Neither calculated nor measured, every value below is a machine-learned model's estimate of what the named method would find. Some random noise has been added.

If estimated HSE is used for a Br_Si-Ag_i pair in zinc-blende SiGe (chemically ordered alloy), the resulting pairing energy (isolated defects minus complex) for neutral pair from neutral constituents is 1.97 eV.
The estimated HSE value of the binding energy (positive if they attract) (between neutral defects) for Ba on W's site next to interstitial Ru in 2H-WSe2 (P63/mmc) is 1.6 eV.
Modelling Pd(111) on SiO2(101) (α-cristobalite structure) with chlorine at 8.6 atoms per nm² between them (remark: this method failed a lab check: a work of adhesion's change between two substrates) with estimated r2SCAN+rVV10, one finds that the relaxed work of separation is 0.3 J/m².
The estimated r2SCAN+rVV10 data give the relaxed interfacial work of separation for an interface holding titanium at a dose of 6.9e14 cm^-2 between Tl(0001) and MgF2(101) (rutile type) (remark: this method failed a lab check: a work of adhesion's change between two substrates) as 0.8 J/m².
Question: For the Cl_{S}-Re_{W} complex in 2H-tungsten disulfide (P63/mmc, #194), what is the binding energy (positive if they attract) (between neutral defects) in estimated HSE? Answer: 0.8 eV.
With exchange and correlation described by estimated HSE, the trap binding energy (last interstitial only, all species neutral, positive if trapped) for a single hafnium interstitial held at the Bi4V complex in elemental silicon-I is 0.4 eV.
